Surrogate-model predictions

estimated r2SCAN+rVV10 gives TiGa₃(001) (I4/mmm) on Nb₂GaC(0001) (P6₃/mmc) a work of separation of 4.4 J/m².
estimated r2SCAN+rVV10 predicts that Sr(111) on N-ended TaN(11−21) (ε-TaN structure) (remark: this method has passed no lab check, and failed one on pairs that react) has a work of separation of 2.3 J/m².
estimated r2SCAN+rVV10 gives Na₂PtO₂(010) (Immm) on CdTe(100) (F4̄3m) a work of separation of 0.7 J/m².
estimated r2SCAN+rVV10 predicts that P63/mcm Zr5Ge3(10-10) on P6/mmm NbAu2(10-11) has a work of separation of 3.8 J/m².
estimated r2SCAN+rVV10 gives Cmcm ZrSi(010) on C2/m CoGe(001) a work of separation of 3.7 J/m².
estimated r2SCAN+rVV10 predicts that Bi(0001) (R3̄m) on Ni₃N(0001) (P6₃22) has a work of separation of 1.6 J/m².
estimated r2SCAN+rVV10 predicts that Nb(110) (Im3̄m) on Ni₃Si(110) (Pm3̄m) has a work of separation of 4.6 J/m².
estimated r2SCAN+rVV10 predicts that Ba₂ZnAs₂(010) (Ibam) on CdSe(101̄0) (P6₃mc) has a work of separation of 0.8 J/m².
estimated r2SCAN+rVV10 predicts that ZrGe₂(001) (Cmcm) on Cd(101̄0) (P6₃/mmc) has a work of separation of 1.4 J/m².
estimated r2SCAN+rVV10 gives Fm-3m Cu(110) on Cmmm CdUO4(010) (remark: this method failed a lab check: work of separation) a work of separation of 1.3 J/m².
estimated r2SCAN+rVV10 gives ScNbO₄(010) (P2/c) on InNbO₄(010) (P2/c) a work of separation of 2 J/m².
estimated r2SCAN+rVV10 gives ZrGe₂(010) (Cmcm) on Cu₃NbS₄(100) (P4̄3m) (remark: this method failed a lab check: work of separation) a work of separation of 1.5 J/m².
estimated r2SCAN+rVV10 gives Pnma NiGe(001) on Pna21 CdP2(010) (remark: this method failed a lab check: work of separation) a work of separation of 1.6 J/m².
estimated r2SCAN+rVV10 predicts that Pt₂Te₃(0001) (R3̄m) on Al₅C₃N(0001) (P6₃/mmc) (remark: this method failed a lab check: work of separation) has a work of separation of 0.4 J/m².
estimated r2SCAN+rVV10 predicts that ZrGe(001) (Pnma) on In(110) (I4/mmm) has a work of separation of 1.5 J/m².
estimated r2SCAN+rVV10 gives Pm-3m Ti3AlN(110) on Cmc21 Sr2Nb2O7(010) (remark: this method failed a lab check: work of separation) a work of separation of 3.3 J/m².